The following values are all machine-learning estimates of the named functional's results, rather than calculations or measurements. Some random noise has been added.

Question: For olivine-type BeAl₂O₄(101) covered first with 6.2e14 O atoms per square centimetre and then with TiAl(101) (remark: this method failed a lab check: a work of adhesion's change between two substrates), what is the relaxed work of separation in ML-r2SCAN+rVV10? Answer: 1.9 J/m².
The ML-HSE value of the complex binding energy for neutral pair from neutral constituents (positive if bound) for Ti_Si-Ruᵢ in Si-I is 1.28 eV.
With ML-r²SCAN, the best-site segregation energy (interface minus semiconductor interior) for the IrO₂ (rutile type)/Ge(100) interface with H at an interstitial site (remark: an idealized interface) is -0.63 eV.
Going by ML-r²SCAN, the interfacial segregation energy (energy at the preferred interface site, taking the semiconductor interior as zero) for Ga substituting for Si at an interface site in the ScNi₂Ga/Si(111) stack (remark: an idealized interface) should be -0.9 eV.
Property: defect-pair binding energy; system: the 1NN complex of one Mn atom adsorbed on the sheet with an extra Mo atom on the monolayer in ML MoTe₂ (remark: all defects neutral); ML-HSE value: about -0.1 eV.
According to ML-HSE, the E_bind (isolated defects minus complex) for neutral pair from neutral constituents for the Co-Ru pair (Co_Al–Ru_i) in zinc-blende AlAs equals about 1.5 eV.
In this work, the E_b (neutral defects, energy released on pairing) for a Se–Ta defect pair (Se_N–Ta_i) in zinc blende boron nitride at the ML-HSE level is 0.4 eV.
Applied to Pb(111) on B-terminated aluminium diboride-type VB₂(0001) with an amount of B equivalent to 3/4 ML between them (remark: this method has passed no lab check, and failed one on pairs that react), ML-r2SCAN+rVV10 gives the relaxed separation work as about 0.94 J/m².
Within the ML-r²SCAN approximation, the dopant segregation energy (best interface site relative to the semiconductor interior, negative if the interface is preferred) for an interstitial Mo atom at an interface site in the Sc/Si(100) stack (remark: an idealized interface) takes the value -2.25 eV.
[ML-r2SCAN+rVV10] The relaxed separation energy per unit area for CuAu(101)/TiSi₂(010) (C49 type) with Si at a dose of 3.2e14 cm^-2 between film and substrate (remark: this method has passed no lab check, and failed one on pairs that react) is 2.6 J/m².
Property: binding energy (positive if they attract) (between neutral defects); system: a nearest-neighbor Se<sub>O</sub>–Hf<sub>Zn</sub> pair in ZnO (zinc oxide); ML-HSE value: about -0.6 eV.
Modelling the cobalt-lithium pair (Co_Ge–Li_i) in diamond-cubic Ge with ML-HSE, one finds that the binding energy of the complex (neutral defects, positive means attraction) is 1.4 eV.
What does ML-HSE give for the sequential binding energy (energy with which the preformed neutral cluster holds one further neutral interstitial) of interstitial Na added to the vacancy-dopant cluster P4V in diamond cubic silicon? about 3.5 eV.
ML-HSE binding energy Eb (neutral pair from neutral constituents, positive means attraction) for the vacancy-As pair (V_{O}–As_{N}) in sinoite (Si₂N₂O): 0.4 eV.
At the ML-HSE level, the pair binding energy (neutral defects, isolated defects minus complex) for C on Be's site next to P on O's site in wurtzite BeO (P63mc) is 6.9 eV.
[ML-r2SCAN+rVV10] The relaxed work of separation (impurity left on the energetically preferred surface) for the Sb(0001)-on-wurtzite-type ZnO(10-10) interface carrying 1.4e15 atoms/cm² of Ti (remark: this method failed a lab check: a work of adhesion's change between two substrates) is 2.0 J/m².
Turning to As on the Si sublattice at the boundary between Si(100) and a film of Be₅Au (remark: an idealized interface), the ML-r²SCAN bulk-to-interface segregation energy amounts to -0.46 eV.
Within ML-r²SCAN, the minimum segregation energy (interface minus semiconductor interior, at the most favourable site) for the F interstitial at the interface of Si(100) with an overlayer of Ti (remark: an idealized interface) comes to about -2.2 eV.
